Estimates, from a fitted model

ZrCu2P2 has an ML-estimated phononic thermal conductivity of 6.6 W/mK at room temperature.
ML-estimated elastic constant C11 of CeTePd2Br4Cl is 59 GPa at RT.
Zr0.8Ti0.2CoSb exhibits an ML-estimated room-temperature thermal conductivity of 0.080 W/(cm K).
In addition, the ML-estimated bandgap of Ag2Se0.98S0.02 is 0.67 eV.